Estimates, from a fitted model

# ML-estimated E_g [electronvolts]; ML-estimated melting temperature [K]; ML-estimated mean atomic volume [Å³ per atom]
Nd2Cd3MoO10: 2.91 1600 13.83
InOCl: 4.07 1400 19.05
Al₀.₃₉₂B₀.₁₆₈In₀.₀₃Ga₀.₄₁N: 4.34 2000 10.40
FeI₃: 2.65 620 35.6
Cs₆Br₃N: 1.84 720 43.0
Dy₃InO₆: 4.40 2500 14.34
EuZrZnSe4: 1.60 1400 25.9
Tl₅Cu₈AgP₂Se₁₈: 0.92 830 24.0